{"compound": "SrCaO4", "space_group": "P2/c", "method": "ML-r²SCAN with spin–orbit coupling", "linear spin-splitting coefficient of the conduction band [eV Å]": 0.000}
{"compound": "GeS", "space_group": "P4/nmm", "method": "ML-r²SCAN with spin–orbit coupling", "linear spin-splitting coefficient of the conduction band [eV Å]": 0.000}
{"compound": "Cs10Cu3BiH8Au2", "space_group": "P1", "method": "ML-r²SCAN with spin–orbit coupling", "linear spin-splitting coefficient of the conduction band [eV Å]": 0.188}
{"compound": "InBiO3", "space_group": "Pnma", "method": "ML-r²SCAN with spin–orbit coupling", "linear spin-splitting coefficient of the conduction band [eV Å]": 0.000}
{"compound": "In2Ra2S5", "space_group": "C2/c", "method": "ML-r²SCAN with spin–orbit coupling", "linear spin-splitting coefficient of the conduction band [eV Å]": 0.000}
{"compound": "WRbCsS4", "space_group": "P2_1/m", "method": "ML-r²SCAN with spin–orbit coupling", "linear spin-splitting coefficient of the conduction band [eV Å]": 0.000}
{"compound": "C32H28NaO14PbS4", "space_group": "C2/m", "method": "ML-r²SCAN with spin–orbit coupling", "linear spin-splitting coefficient of the conduction band [eV Å]": 0.000}
{"compound": "Ba10Ta3Nb2In5Se30", "space_group": "P21", "method": "ML-r²SCAN with spin–orbit coupling", "linear spin-splitting coefficient of the conduction band [eV Å]": 0.098}
{"compound": "NaLaPF", "space_group": "P4/nmm", "method": "ML-r²SCAN with spin–orbit coupling", "linear spin-splitting coefficient of the conduction band [eV Å]": 0.000}
{"compound": "PbS2", "space_group": "R-3m", "method": "ML-r²SCAN with spin–orbit coupling", "linear spin-splitting coefficient of the conduction band [eV Å]": 0.000}
{"compound": "LiUO2(BO3)", "space_group": "P21/c", "method": "ML-r²SCAN with spin–orbit coupling", "linear spin-splitting coefficient of the conduction band [eV Å]": 0.000}
{"compound": "Y2SnSe4", "space_group": "Fd-3m", "method": "ML-r²SCAN with spin–orbit coupling", "linear spin-splitting coefficient of the conduction band [eV Å]": 0.000}
{"compound": "Sr3TeO4I2", "space_group": "Amm2", "method": "ML-r²SCAN with spin–orbit coupling", "linear spin-splitting coefficient of the conduction band [eV Å]": 0.226}
{"compound": "C6H13F2NO2PtCu", "space_group": "P-1", "method": "ML-r²SCAN with spin–orbit coupling", "linear spin-splitting coefficient of the conduction band [eV Å]": 0.000}
{"compound": "InLaSe3", "space_group": "Pnma", "method": "ML-r²SCAN with spin–orbit coupling", "linear spin-splitting coefficient of the conduction band [eV Å]": 0.000}
{"compound": "NaAlP2S7", "space_group": "C2", "method": "ML-r²SCAN with spin–orbit coupling", "linear spin-splitting coefficient of the conduction band [eV Å]": 0.087}
{"compound": "MgTh12Y2Ce3GeO36", "space_group": "P-42m", "method": "ML-r²SCAN with spin–orbit coupling", "linear spin-splitting coefficient of the conduction band [eV Å]": 0.053}
{"compound": "NbTi3AlCa5Ge5O25", "space_group": "P-1", "method": "ML-r²SCAN with spin–orbit coupling", "linear spin-splitting coefficient of the conduction band [eV Å]": 0.000}
{"compound": "TeO3", "space_group": "P2_1/m", "method": "ML-r²SCAN with spin–orbit coupling", "linear spin-splitting coefficient of the conduction band [eV Å]": 0.000}
{"compound": "Rb4KPu3O12", "space_group": "Im-3m", "method": "ML-r²SCAN with spin–orbit coupling", "linear spin-splitting coefficient of the conduction band [eV Å]": 0.000}
{"compound": "LaTeO3F", "space_group": "P-1", "method": "ML-r²SCAN with spin–orbit coupling", "linear spin-splitting coefficient of the conduction band [eV Å]": 0.000}
{"compound": "LiGa(NbO4)F", "space_group": "I-42m", "method": "ML-r²SCAN with spin–orbit coupling", "linear spin-splitting coefficient of the conduction band [eV Å]": 0.071}
{"compound": "CsMo3I3Cl4", "space_group": "P-31c", "method": "ML-r²SCAN with spin–orbit coupling", "linear spin-splitting coefficient of the conduction band [eV Å]": 0.000}
{"compound": "C10H10N2O3", "space_group": "P-1", "method": "ML-r²SCAN with spin–orbit coupling", "linear spin-splitting coefficient of the conduction band [eV Å]": 0.000}